1. GaHg2Cl5 (P2/c): ML-HSE06 estimated energy band gap 3.7 eV
2. Mg6Sr4F19 (I23): ML-HSE06 estimated energy band gap 0.0 eV
3. Cd2RaCaF8 (P2/m): ML-HSE06 estimated energy band gap 6.0 eV
4. ordered MgSe0.2S0.8 (P-1): ML-HSEsol estimated energy band gap 3.6 eV
5. Cu2Ag9Se13Cl9 (C222): ML-HSE06 estimated energy band gap 0.7 eV
6. Ca2GeP2 (P21/c): ML-HSE06 estimated energy band gap 1.0 eV
7. Fr8AtI3F4 (P4/nmm): ML-HSE06 estimated energy band gap 3.8 eV
8. Mn3Li3O8 (P-4): ML-HSE06 estimated energy band gap 1.0 eV